ML estimates for possibly hypothetical materials (not simulated directly).

Q: What does ML-DD-r²SCANH with spin-orbit coupling give for orthorhombic KUNbO6 (space group Pnma)?
A: The excess of the least direct gap over the band gap by DD-r2SCANH is 0.00 eV.

Q: What does ML-DD-r²SCANH with spin-orbit coupling give for monoclinic Na2CeLu2MgTe7 (space group C2/c)?
A: The excess of the least direct gap over the band gap by DD-r2SCANH is 0.07 eV.

Q: What does ML-DD-r²SCANH with spin-orbit coupling give for triclinic SrB2O3(OH)2 (space group P-1)?
A: The excess of the least direct gap over the band gap by DD-r2SCANH is 0.08 eV.

Q: What does ML-DD-r²SCANH with spin-orbit coupling give for orthorhombic Fe2MnO2N3 (space group Cmcm)?
A: The excess of the least direct gap over the band gap by DD-r2SCANH is 0.08 eV.

Task: estimate the ML-DD-r²SCANH with spin-orbit coupling result for RbInSe2 (space group I4/mcm).
Answer: excess of the least direct gap over the band gap by DD-r2SCANH 0.07 eV

Q: What does ML-DD-r²SCANH with spin-orbit coupling give for orthorhombic (BF3)(PF3) (space group Pna21)?
A: The excess of the least direct gap over the band gap by DD-r2SCANH is 0.02 eV.

Task: estimate the ML-DD-r²SCANH with spin-orbit coupling result for LaBiAl2O6 (space group Cmc21).
Answer: excess of the least direct gap over the band gap by DD-r2SCANH 0.11 eV

Q: What does ML-DD-r²SCANH with spin-orbit coupling give for monoclinic lithium tellurate (Li2TeO4) (space group C2/c)?
A: The excess of the least direct gap over the band gap by DD-r2SCANH is 0.07 eV.

Task: estimate the ML-DD-r²SCANH result for rhombohedral Sr4B6O12Se (space group R3c).
Answer: excess of the least direct gap over the band gap by DD-r2SCANH 0.01 eV

Task: estimate the ML-DD-r²SCANH result for B1 potassium fluoride.
Answer: excess of the least direct gap over the band gap by DD-r2SCANH 0.00 eV

Q: What does ML-DD-r²SCANH with spin-orbit coupling give for orthorhombic Ba4Si3O10 (space group Fmm2)?
A: The excess of the least direct gap over the band gap by DD-r2SCANH is 0.02 eV.

Q: What does ML-DD-r²SCANH give for rhombohedral KLu(SeO4)2 (space group R-3)?
A: The excess of the least direct gap over the band gap by DD-r2SCANH is 0.08 eV.

Q: What does ML-DD-r²SCANH give for rhombohedral LiTbSe2 (space group R-3m) (remark: 4f levels left out)?
A: The excess of the least direct gap over the band gap by DD-r2SCANH is 1.17 eV.

Task: estimate the ML-DD-r²SCANH with spin-orbit coupling result for cubic lanthanum(III) tungstate (La2W3O12) (space group Ia-3d).
Answer: excess of the least direct gap over the band gap by DD-r2SCANH 0.02 eV

Q: What does ML-DD-r²SCANH with spin-orbit coupling give for trigonal thorium disulfide (ThS2) (space group P-3m1)?
A: The excess of the least direct gap over the band gap by DD-r2SCANH is 0.38 eV.

Task: estimate the ML-DD-r²SCANH with spin-orbit coupling result for rhombohedral HfTa(AsO4)3 (space group R3c).
Answer: excess of the least direct gap over the band gap by DD-r2SCANH 0.00 eV

Task: estimate the ML-DD-r²SCANH with spin-orbit coupling result for orthorhombic Ga5As3S3 (space group Pmm2).
Answer: excess of the least direct gap over the band gap by DD-r2SCANH 0.00 eV

Q: What does ML-DD-r²SCANH with spin-orbit coupling give for PbCa6Se7 (space group Pc)?
A: The excess of the least direct gap over the band gap by DD-r2SCANH is 0.08 eV.

Task: estimate the ML-DD-r²SCANH with spin-orbit coupling result for monoclinic Tl3Y2ScS6 (space group C2/m).
Answer: excess of the least direct gap over the band gap by DD-r2SCANH 0.71 eV

Task: estimate the ML-DD-r²SCANH with spin-orbit coupling result for orthorhombic KTlBr4 (space group Pnna).
Answer: excess of the least direct gap over the band gap by DD-r2SCANH 0.00 eV

Q: What does ML-DD-r²SCANH with spin-orbit coupling give for orthorhombic Cs2K2Na2Te5Pd3 (space group Cmcm)?
A: The excess of the least direct gap over the band gap by DD-r2SCANH is 0.29 eV.

Task: estimate the ML-DD-r²SCANH with spin-orbit coupling result for hexagonal Ba7Cl2F12 (space group P-6).
Answer: excess of the least direct gap over the band gap by DD-r2SCANH 0.01 eV

Task: estimate the ML-DD-r²SCANH with spin-orbit coupling result for K3TlNbO3Br3 (space group R3c).
Answer: excess of the least direct gap over the band gap by DD-r2SCANH 0.05 eV

Task: estimate the ML-DD-r²SCANH with spin-orbit coupling result for rhombohedral Ac6TeO12 (space group R-3).
Answer: excess of the least direct gap over the band gap by DD-r2SCANH 0.12 eV

Task: estimate the ML-DD-r²SCANH with spin-orbit coupling result for triclinic C12H16O6 (space group P-1).
Answer: excess of the least direct gap over the band gap by DD-r2SCANH 0.05 eV

Q: What does ML-DD-r²SCANH give for ScGaO3 (space group C2/c)?
A: The excess of the least direct gap over the band gap by DD-r2SCANH is 0.02 eV.

Q: What does ML-DD-r²SCANH with spin-orbit coupling give for tetragonal Na2CaMgAl2Zn2S8 (space group I-4)?
A: The excess of the least direct gap over the band gap by DD-r2SCANH is 0.00 eV.

Task: estimate the ML-DD-r²SCANH with spin-orbit coupling result for rhombohedral Ca3Ta2O8 (space group R-3).
Answer: excess of the least direct gap over the band gap by DD-r2SCANH 0.04 eV

Q: What does ML-DD-r²SCANH with spin-orbit coupling give for orthorhombic RbTlBr4 (space group P212121)?
A: The excess of the least direct gap over the band gap by DD-r2SCANH is 0.00 eV.

Q: What does ML-DD-r²SCANH with spin-orbit coupling give for NaTlBr4 (space group Pnma)?
A: The excess of the least direct gap over the band gap by DD-r2SCANH is 0.00 eV.

Task: estimate the ML-DD-r²SCANH with spin-orbit coupling result for triclinic RbSr2BiS (space group P-1).
Answer: excess of the least direct gap over the band gap by DD-r2SCANH 0.01 eV

Task: estimate the ML-DD-r²SCANH with spin-orbit coupling result for monoclinic Mg2BAsN4 (space group P2/m).
Answer: excess of the least direct gap over the band gap by DD-r2SCANH 0.07 eV